Surrogate-model predictions

ML-estimated r2SCAN+rVV10 gives the monoclinic B₄C(010)/hexagonal BaAgP(101̄0) interface a work of separation of 1.62 J/m². ML-estimated r2SCAN+rVV10 predicts that Im-3m Li(100) on P4/nmm ZrSiS(001) has a work of separation of 1.29 J/m². ML-estimated r2SCAN+rVV10 predicts that the hexagonal NiSb(101̄1)/tetragonal MgSiAs₂(101) interface (remark: this method failed a lab check: work of separation) has a work of separation of 1.6 J/m². ML-estimated r2SCAN+rVV10 gives the cubic ZrRh₃(110)/cubic AlP(110) interface (remark: this method failed a lab check: work of separation) a work of separation of 3.54 J/m². ML-estimated r2SCAN+rVV10 gives the tetragonal CoSn₂(100)/hexagonal Mo₂GaC(0001) interface a work of separation of 3.1 J/m². ML-estimated r2SCAN+rVV10 gives the interface between CuPd(110) and anti-CdI2-type Nb₂C(011̄2) (remark: this method has passed no lab check, and failed one on pairs that react) a work of separation of 3.82 J/m². ML-estimated r2SCAN+rVV10 gives the hexagonal NbAu₂(112̄0)/orthorhombic Ni₂Ge(100) interface a work of separation of 3.05 J/m². ML-estimated r2SCAN+rVV10 gives the cubic LaZn(110)/tetragonal Zr₃Si(100) interface a work of separation of 2.53 J/m². ML-estimated r2SCAN+rVV10 predicts that the orthorhombic HfSi₂(021)/tetragonal W₂B(101) interface has a work of separation of 4.12 J/m². ML-estimated r2SCAN+rVV10 predicts that the orthorhombic Ru₄Si₃(001)/orthorhombic ZrPtGe(001) interface has a work of separation of 3.6 J/m². ML-estimated r2SCAN+rVV10 predicts that the cubic CdS(110)/orthorhombic LaScO₃(100) interface has a work of separation of 1.14 J/m². ML-estimated r2SCAN+rVV10 predicts that Pa-3 PdAs2(100) on P63/mmc Ta4AlC3(0001) has a work of separation of 3.29 J/m². ML-estimated r2SCAN+rVV10 gives the hexagonal MoN(101̄1)/tetragonal Ta₂B(101) interface a work of separation of 5.36 J/m². ML-estimated r2SCAN+rVV10 gives the B2 ErMg(110)/tetragonal Ti₅Te₄(100) interface a work of separation of 1.46 J/m². ML-estimated r2SCAN+rVV10 predicts that the trigonal Ta₂C(101̄0)/MAX-phase Ti₂AlN(101̄0) interface has a work of separation of 3.39 J/m². ML-estimated r2SCAN+rVV10 gives Pm-3m NbIr3(100) on R32 Ni3S2(10-11) a work of separation of 3.58 J/m². ML-estimated r2SCAN+rVV10 gives the cubic TmAu(110)/Heusler Co₂MnSn(111) interface a work of separation of 3.33 J/m². ML-estimated r2SCAN+rVV10 gives the hexagonal Ti₂GaC(0001)/antifluorite Rh₂P(111) interface a work of separation of 4.44 J/m². ML-estimated r2SCAN+rVV10 gives the tetragonal Pd₄S(001)/tetragonal AlGaAs₂(001) [zincblende (100)] interface (remark: this method failed a lab check: work of separation) a work of separation of 2.44 J/m². ML-estimated r2SCAN+rVV10 gives the orthorhombic ZrSi(010)/rhombohedral La₄Ti₃O₁₂(101̄4) interface (remark: this method failed a lab check: work of separation) a work of separation of 1.17 J/m². ML-estimated r2SCAN+rVV10 gives the trigonal SiTe₂(0001)/cubic Nb₃Sn(111) interface a work of separation of 2.89 J/m². ML-estimated r2SCAN+rVV10 gives P6422 TaSi2(0001) on R-3 ZnPdF6(0001) (remark: this method failed a lab check: work of separation) a work of separation of 5.01 J/m². ML-estimated r2SCAN+rVV10 gives the NaTl-type LiGa(110)/AuCu3-type TmIn₃(110) interface a work of separation of 1.69 J/m². ML-estimated r2SCAN+rVV10 predicts that P63/m Nb3S4(10-10) on P-62m Pt2Ge(10-10) has a work of separation of 2.11 J/m².